Surrogate-model predictions

R-3m Sb(0001) on R-3c Ga2O3(0001)
functional: ML-estimated r2SCAN+rVV10
remark: this method failed a lab check: work of separation
ideal work of separation: 0.47 J/m²

bcc Nb (100)/defect chalcopyrite ZnAl2Te4 (100)
functional: ML-estimated r2SCAN+rVV10
remark: this method failed a lab check: work of separation
ideal work of separation: 2.13 J/m²

fcc Cu (100)/orthorhombic Bi2SiO5 (100)
functional: ML-estimated r2SCAN+rVV10
remark: this method failed a lab check: work of separation
ideal work of separation: 1.33 J/m²

I4/mcm Mo5Si3(110) on P63mc CuI(11-20)
functional: ML-estimated r2SCAN+rVV10
remark: this method failed a lab check: work of separation
ideal work of separation: 1.51 J/m²

hexagonal Nb4AlC3 (0001)/orthorhombic IrSi (101)
functional: ML-estimated r2SCAN+rVV10
ideal work of separation: 4.48 J/m²

orthorhombic La3TaO7 (110)/rhombohedral RbLuO2 (10-14)
functional: ML-estimated r2SCAN+rVV10
ideal work of separation: 1.03 J/m²

hexagonal Ru (0001)/cubic Fe (110)
functional: ML-estimated r2SCAN+rVV10
ideal work of separation: 5.51 J/m²

hexagonal CdSe (10-10)/trigonal BaMg2Sb2 (0001)
functional: ML-estimated r2SCAN+rVV10
ideal work of separation: 0.69 J/m²

Pm-3m CoAl(110) on P63/mmc Hf(10-10)
functional: ML-estimated r2SCAN+rVV10
ideal work of separation: 4.04 J/m²

B27-TiB (101)/cubic ScAl3 (110)
functional: ML-estimated r2SCAN+rVV10
ideal work of separation: 3.46 J/m²

tetragonal Ta2Si (112)/trigonal AlPO4 (0001)
functional: ML-estimated r2SCAN+rVV10
remark: this method failed a lab check: work of separation
ideal work of separation: 2.51 J/m²

Fm-3m Al(111) on R-3m MoB2(10-11)
functional: ML-estimated r2SCAN+rVV10
ideal work of separation: 3.51 J/m²

Pm-3m LaSn3(111) on Fm-3m Li2O(111)
functional: ML-estimated r2SCAN+rVV10
remark: this method failed a lab check: work of separation
ideal work of separation: 0.48 J/m²

cubic CoGa (110)/hexagonal MnTe (10-12)
functional: ML-estimated r2SCAN+rVV10
remark: this method failed a lab check: work of separation
ideal work of separation: 1.38 J/m²

Cr (110) in contact with rutile-type IrO2 (100)
functional: ML-estimated r2SCAN+rVV10
remark: this method has passed no lab check, and failed one on pairs that react
ideal work of separation: 4.79 J/m²

cubic LaRu2 (111)/cubic CdTe (111)A
functional: ML-estimated r2SCAN+rVV10
remark: this method failed a lab check: work of separation
ideal work of separation: 1.97 J/m²

monoclinic Ni3Sn4 (100)/hexagonal TiB2 (10-11)
functional: ML-estimated r2SCAN+rVV10
ideal work of separation: 3.24 J/m²

rhombohedral RbDyO2 (0001)/4H SiC (0001)A
functional: ML-estimated r2SCAN+rVV10
ideal work of separation: 0.5 J/m²

P-3m1 SiTe2(10-10) on Pm-3m SrTiO3(110)
functional: ML-estimated r2SCAN+rVV10
remark: this method failed a lab check: work of separation
ideal work of separation: 0.26 J/m²

tetragonal TaAs (103)/rhombohedral Al2O3 (11-23)
functional: ML-estimated r2SCAN+rVV10
remark: this method failed a lab check: work of separation
ideal work of separation: 1.09 J/m²

tetragonal V5Si3 (100)/orthorhombic CrB (010)
functional: ML-estimated r2SCAN+rVV10
ideal work of separation: 5.14 J/m²

bcc W (100)/hexagonal LiO (0001)
functional: ML-estimated r2SCAN+rVV10
remark: this method failed a lab check: work of separation
ideal work of separation: 6.41 J/m²

cubic Ir3Ge7 (110)/cubic MgPd (110)
functional: ML-estimated r2SCAN+rVV10
ideal work of separation: 2.38 J/m²

orthorhombic SrCaGe (001)/hexagonal MoTe2 (0001)
functional: ML-estimated r2SCAN+rVV10
ideal work of separation: 0.61 J/m²

orthorhombic CaZrO3 (100)/perovskite KMgH3 (110)
functional: ML-estimated r2SCAN+rVV10
ideal work of separation: 2.01 J/m²

Fm-3m Pd(110) on I4/mmm WSi2(001)
functional: ML-estimated r2SCAN+rVV10
ideal work of separation: 4.7 J/m²

orthorhombic Ni3B (010)/cubic AuZn (110)
functional: ML-estimated r2SCAN+rVV10
ideal work of separation: 3.76 J/m²

P63/mmc Ti(0001) on P-3m1 SnSe2(0001)
functional: ML-estimated r2SCAN+rVV10
remark: this method failed a lab check: work of separation
ideal work of separation: 3.79 J/m²

orthorhombic YGe (010)/tetragonal PdHg (101)
functional: ML-estimated r2SCAN+rVV10
ideal work of separation: 2.15 J/m²

hexagonal Nb5N6 (0001)/fcc Al (100)
functional: ML-estimated r2SCAN+rVV10
ideal work of separation: 2 J/m²

I4/mcm Co2B(110) on I-42d SiO2(001)
functional: ML-estimated r2SCAN+rVV10
remark: this method failed a lab check: work of separation
ideal work of separation: 2.05 J/m²

cubic Nb3Pt (110)/orthorhombic Ca2SiO4 (010)
functional: ML-estimated r2SCAN+rVV10
remark: this method failed a lab check: work of separation
ideal work of separation: 1.63 J/m²